Q: What does ML-r2SCAN meta-GGA give for MgAlSn (space group P4/nmm, #129)?
A: The rms Fermi velocity is 10.9 ×10⁵ m/s.

Task: estimate the ML-HSE06+SOC result for In0.6875Al0.3125As0.25P0.75/In0.625Ga0.375As0.625P0.375 on GaSb(001).
Answer: estimated second layer's gap 0.426 eV

Q: What does ML-r2SCAN meta-GGA give for Ca2TaGa6CoAg (space group P3m1)?
A: The interband ε2 (1.25 eV) is 26.8.

Q: What does ML-r²SCAN+rVV10 give for Pu2AuS3 (space group Immm)?
A: The least unscreened plasma energy over polarisations is 0.47 eV.

Q: What does ML-r2SCAN meta-GGA give for Sr$_2$PtIn$_6$ (space group P$\bar{3}$m1, #164)?
A: The reflectance (633 nm) is 69.7 %.

Q: What does ML-r2SCAN meta-GGA give for SrGeHg$_2$F$_8$ (space group I$\bar{4}$m2, #119)?
A: The electron mass (in the ab plane) is 0.73 m_e.

Task: estimate the ML-r2SCAN meta-GGA result for LaPd$_9$Si$_2$ (space group P4/mmm, #123).
Answer: cohesive energy with spin-orbit coupling 4.79 eV/atom

Task: estimate the ML-r²SCAN+U shifted to the HSE06 gap result for TiAs4O12 (space group P21).
Answer: birefringence at 589 nm 0.047

Q: What does ML-r2SCAN meta-GGA give for V2CuB2 (space group Immm)?
A: The cohesive energy is 5.67 eV/atom.

Task: estimate the ML-r2SCAN meta-GGA result for Hf4NbAl2Pd5 (space group P-1).
Answer: volume 17.1 Å³ per atom

Q: What does ML-r²SCAN+rVV10 give for Ge$_2$TeSe (space group Pmc2$_1$, #26)?
A: The zero point energy is 20.7 meV/atom.

Task: estimate the ML-r²SCAN+SOC result for CaBiN$_3$ (space group P2$_1$/c, #14).
Answer: r2SCAN gap with the coupling 0.70 eV

Task: estimate the ML-r2SCAN meta-GGA result for BaLa(GeO$_3$)$_2$ (space group C2/m, #12).
Answer: volume 13.9 Å³ per atom

Task: estimate the ML-r2SCAN meta-GGA result for B$_2$Ag$_9$Zn (space group P4/mmm, #123).
Answer: colour CIELAB (L*) 88.8

Task: estimate the ML-r²SCAN+rVV10 and r²SCAN result for Li$_6$GaH$_3$N$_4$ (space group P2$_1$, #4).
Answer: hole polaron binding 245 meV

Q: What does ML-r2SCAN meta-GGA give for Sc$_3$Co$_2$IrGe$_3$ (space group Amm2, #38)?
A: The log moment slope with log volume is 2.42.